Estimated by a model fitted to DFT

Compound	Symmetry	Case	Functional	Remark	Result
rutile SnO2	P42/mnm	La on Sn's site next to Li on Sn's site	estimated HSE06 hybrid DFT	shallow levels aren't counted	Ec − ε(2-/3-) 0.72 eV
rutile TiO2	-	Ga_{Ti}–Sc_{Ti} center	estimated HSE06 hybrid DFT	-	association energy (neutral pair from neutral constituents, energy cost of separating the pair) 0.51 eV
θ-Al2O3	-	Ga_{Al}–Ta_{Al} center	ML-estimated HSE06 hybrid DFT	-	association energy (Fermi energy at the valence band edge, energy cost of separating the pair) 0 eV
A-type La2O3	-	Cu_{La}–Ni_{i} center	surrogate HSE06 hybrid DFT	-	association energy (neutral pair from neutral constituents, energy cost of separating the pair) 3.62 eV
ordered Hf0.5Zr0.5O2	#7	P_{O}–V_{Zr} center, alloy with ordered site occupancy	surrogate HSE06 hybrid DFT	shallow levels aren't counted	ε(3+/1+) − Ev 2.6 eV
HfO2	#29	Ru_{i} migration, polar orthorhombic, q = 0	ML-estimated r2SCAN meta-GGA	-	migration barrier 1.97 eV
GaN	-	Nb_{Ga}–Sn_{Ga} center	ML-estimated HSE06 hybrid DFT	shallow levels aren't counted	ε(2+/1+) − Ev 2.22 eV
In2O3	#206	He_{i} migration, bixbyite, q = +2	estimated r2SCAN meta-GGA	-	migration barrier 1.11 eV
CaF2	Fm-3m	Cl on F's site next to Si on Ca's site	ML-predicted HSE06 hybrid DFT	shallow levels aren't counted	ε(2-/3-) − Ev 9.33 eV
YOF	R-3m	Hf migration by the vacancy mechanism, rhombohedral, on Y's site, paired with a vacancy of Y, charge -2	ML-HSE06 hybrid DFT	-	migration barrier 3.28 eV
α-SnO	P4/nmm	Sr on Sn's site next to a vacancy of O	surrogate HSE06 hybrid DFT	-	association energy (Sr_{Sn}^{×} + V_{O}^{×} -> (Sr_{Sn}–V_{O})^{×}, energy cost of separating the pair) -0.06 eV
cubic BAs	F-43m	Ga on B's site next to interstitial N	estimated HSE06 hybrid DFT	shallow levels aren't counted	ε(1+/0) − Ev 0.29 eV